ML-HSE06 gives Mg3FeSi2O8 in Pmc21 an ion-clamped dielectric constant of 2.86.
ML-r2SCAN gives ScMn3Ni8 (01-12) in P3m1 a work function of 4.24 eV.
ML-r2SCAN with HSE06 band edges predicts that a Eu_Ba center in BaY4Si5O17 in P21/m (under the most favorable growth conditions for the defect) (remark: further charges may be stable) has a defect formation energy at mid-gap of 0.17 eV.
ML-HSE06 predicts that Rb2LiAlI6 in P-3m1 has a predicted bandgap of 2.72 eV.
ML-r2SCAN gives the (110) surface of BaPoO3 in Imma an E_surf of 0.48 J m-2.
ML-r2SCAN gives TaGa3PdAu3 (0 0 1) in P21 a work function of 4.65 eV.
ML-r2SCAN and r2SCAN+rVV10 predicts that Sr3SeS2 in P-3m1 has an ion-clamped dielectric constant of 4.46.
ML-r2SCAN predicts that Si(001) with a Zr2Rh overlayer has an interface energy per unit area of -0.59 J m-2.
ML-r2SCAN+U gives the (11-24) surface of FePtSbO6 in P-31c an E_surf of 1.40 J m-2.
ML-r2SCAN+rVV10 gives Sr3PbSeS3 (0 0 1) in P4/nmm an ionisation energy of 4.28 eV.
an ML model of the study of adsorption in HSE06 (starting from r2SCAN's structures) predicts that MgPt2In3 (1 0 0) in Fd-3m has an adsorption energy E_ads of OH calculated with the HSE06 hybrid functional of -0.57 eV.
ML-r2SCAN+D3 predicts that a-Se49Si29Te22 (remark: a learned potential made the glass) has a predicted Eg excluding tail states of 1.86 eV.
ML-r2SCAN+rVV10 gives C15H14ClCoN2O3S in P-1 a me* of 11.3 m_0.
ML-r2SCAN predicts that a-HfO2–Nb2O5–Bi2O3 (70.1 mol% HfO2, 19.5 mol% Nb2O5, 10.4 mol% Bi2O3) (remark: a learned potential made the glass) has a low-frequency dielectric constant of 21.6.
ML-r2SCAN+rVV10 with HSE06 band edges gives the Sc(0001)/CaO(001) (rock salt structure) interface an n-type Schottky barrier of 0.95 eV.
ML-r2SCAN predicts that La2Ni4InSi3 in P4mm has a shear elastic modulus of 47.7 GPa.